Estimated by a model fitted to DFT

formula; space group; case; functional; remark; result
bixbyite In2O3; Ia-3; N on O's site next to interstitial Cl; ML-DFT-HSE06; shallow levels aren't counted; transition level above valence band (+2/0) 1.35 eV
zinc-blende GaAs; F-43m; vacancy of As next to interstitial Li; ML-DFT-HSE06; shallow levels aren't counted; transition level above valence band (+2/0) 0.52 eV
hafnium zirconium oxide HfZrO4; Pc, #7; Ta–Zn defect pair (Ta_Hf–Zn_Zr), long-range-ordered alloy; ML-DFT-HSE06; shallow levels aren't counted; transition level above valence band (-2/-3) 5.28 eV
3C-SiC; -; H–Ni defect pair (H_i–Ni_i); estimated DFT-HSE06; shallow levels aren't counted; transition level above valence band (+1/-1) 1.86 eV